Surrogate-model predictions

ML-r²SCAN+rVV10 run on YB2 (10−11) covered by Sn (100) (remark: this method has passed no lab check, and failed one on pairs that react) finished: work of separation = 1.93 J/m²
ML-r²SCAN+rVV10 run on TaB2 (10-11)/Ti3Se4 (10-10) finished: work of separation = 1.65 J/m²
ML-r²SCAN+rVV10 run on GaP (110)/ZnAs2 (100) finished: work of separation = 0.45 J/m²
ML-r²SCAN+rVV10 run on Fm-3m KBr(100) on Aea2 Si2CN4(100) finished: work of separation = 0.43 J/m²
ML-r²SCAN+rVV10 run on Fm-3m Na2Te(110) on Fm-3m KI(100) finished: work of separation = 0.33 J/m²
ML-r²SCAN+rVV10 run on IrGe4 (0001)/Cu2O (111) (remark: this method failed a lab check: work of separation) finished: work of separation = 1.78 J/m²
ML-r²SCAN+rVV10 run on LaCuO3 (10-14)/SiTe2 (01-11) finished: work of separation = 1.44 J/m²
ML-r²SCAN+rVV10 run on Nb3B4 (001)/Ti5Si3 (10-11) finished: work of separation = 4.68 J/m²
ML-r²SCAN+rVV10 run on Ni2B (110)/Cr (111) finished: work of separation = 5.59 J/m²
ML-r²SCAN+rVV10 run on YZn (111)/Zr3AlN (001) finished: work of separation = 2.64 J/m²
ML-r²SCAN+rVV10 run on P6/mmm ThIr5(10-10) on P42/mnm RuO2(101) finished: work of separation = 3.74 J/m²
ML-r²SCAN+rVV10 run on I41md NbAs(001) on Fm-3m LiCl(100) (remark: this method failed a lab check: work of separation) finished: work of separation = 1.01 J/m²
ML-r²SCAN+rVV10 run on Ca (100)/MgAg (111) finished: work of separation = 1.78 J/m²
ML-r²SCAN+rVV10 run on PdTe2 (0001)/RbLuS2 (0001) (remark: this method failed a lab check: work of separation) finished: work of separation = 0.33 J/m²
ML-r²SCAN+rVV10 run on Ca (110)/AuZn (111) finished: work of separation = 2.64 J/m²
ML-r²SCAN+rVV10 run on Mo3Si (110)/V8N (110) finished: work of separation = 5.4 J/m²
ML-r²SCAN+rVV10 run on MgCu2 (100)/BaCl2 (100) (remark: this method failed a lab check: work of separation) finished: work of separation = 0.59 J/m²
ML-r²SCAN+rVV10 run on hexagonal NbN (10-12)/TiIr3 (110) finished: work of separation = 5.36 J/m²
ML-r²SCAN+rVV10 run on CuTe (001)/cubic NbN (100) finished: work of separation = 1.08 J/m²
ML-r²SCAN+rVV10 run on Ti3InN (111)/Zr2InN (0001) finished: work of separation = 4.25 J/m²
ML-r²SCAN+rVV10 run on CuInTe2 (110)/SrS (100) finished: work of separation = 0.39 J/m²
ML-r²SCAN+rVV10 run on TaC (100)/TiB (101) finished: work of separation = 3.45 J/m²
ML-r²SCAN+rVV10 run on ThNi2 (10-10)/NiSi2 (111) finished: work of separation = 4.61 J/m²
ML-r²SCAN+rVV10 run on Ir(111) on LaInO3(010) (orthorhombic perovskite structure) (remark: this method failed a lab check: a work of adhesion's change between two substrates) finished: work of separation = 1.99 J/m²
ML-r²SCAN+rVV10 run on Mn2Au (103)/CaBr2 (010) (remark: this method failed a lab check: work of separation) finished: work of separation = 0.49 J/m²
ML-r²SCAN+rVV10 run on PrCuS2 (001)/GdNbO4 (110) finished: work of separation = 0.89 J/m²
ML-r²SCAN+rVV10 run on Y2SiO5 (−111) covered by TiAl (101) (remark: this method failed a lab check: a work of adhesion's change between two substrates) finished: work of separation = 1.47 J/m²
ML-r²SCAN+rVV10 run on WSi2 (110)/TaS2 (0001) finished: work of separation = 1.41 J/m²
ML-r²SCAN+rVV10 run on Ti (0001)/tetragonal BaTiO3 (100) (remark: this method failed a lab check: work of separation) finished: work of separation = 3.39 J/m²
ML-r²SCAN+rVV10 run on MgAl2O4 (001) covered by Pb (001) (remark: this method failed a lab check: a work of adhesion's change between two substrates) finished: work of separation = 0.36 J/m²
ML-r²SCAN+rVV10 run on Ni3N (10-11)/MgF2 (100) (remark: this method failed a lab check: work of separation) finished: work of separation = 0.78 J/m²
ML-r²SCAN+rVV10 run on GaO2H (100)/AgInSe2 (110) finished: work of separation = 0.49 J/m²